{"compound": "In11Te63Se26 glass", "method": "ML-r2SCAN+rVV10", "remark": "a learned potential made the glass", "density [g/cm³]": 5.6}